Rough figures, taken from calculations and perturbed at random

Formula; Space group; Case; Functional; Remark; Result
zinc-blende ZnS; F-43m, No. 216; complex formed by a H interstitial defect and a S-site vacancy; approximate DFT-HSE06; -; (+1/+3) defect level above the top of the valence band 0.3 eV
TiO2; P42/mnm; La migration by the interstitial mechanism, rutile, charge +3; approximate DFT-r2SCAN; "The r2SCAN search in the smaller supercell gave a path whose top lies 0.3 eV above this path's highest saddle in that same cell; r2SCAN's barrier changed by -0.38 eV from the smaller supercell to the larger, so it may not be converged in the cell's size; In r2SCAN a form with the displaced host atom further from the guest, or the host further rearranged, lies up to 0.7 eV below the lowest compact form"; migration barrier in all three dimensions 1.75 eV
Ge; -; complex formed by the vacancy and the vacancy; approximate DFT-HSE06; -; pairing energy (positive means attraction) for V(Ge)^-2 + V(Ge)^-2 ⇌ (V(Ge)-V(Ge))^-4 1.31 eV
monoclinic HfO2; -; complex formed by Hf-site W and Hf-site La; approximate DFT-HSE06; -; pairing energy (positive means attraction) for La(Hf)^-1 + W(Hf)^-1 ⇌ (La(Hf)-W(Hf))^-2 0.04 eV
baddeleyite (ZrO2); -; complex formed by a Zr-site vacancy and an O-site vacancy; approximate DFT-HSE06; v_Zr can rearrange into a lower defect; pairing energy (positive means attraction) for V(O)^+2 + V(Zr)^-4 ⇌ (V(O)-V(Zr))^-2 3.24 eV
3C-SiC; F-43m, No. 216; B(i) migration, 3+ charge state; approximate DFT-r2SCAN; -; migration barrier in all three dimensions 2.68 eV
alpha-Al2O3; -; complex formed by Al-site Ga and O-site Cl; approximate DFT-HSE06; -; (-1/+1) defect level above the top of the valence band 6.62 eV
tetragonal rutile SnO2; -; complex formed by Sn-site Zn and Sn-site Sb; approximate DFT-HSE06; -; pairing energy (positive means attraction) for Sb(Sn)^+1 + Zn(Sn)^-2 ⇌ (Sb(Sn)-Zn(Sn))^-1 1.19 eV